ML-r2SCAN gives the (110) surface of byströmite (MgSb$_2$O$_6$) (from the bulk band edges) an ionization energy of 8.5 eV.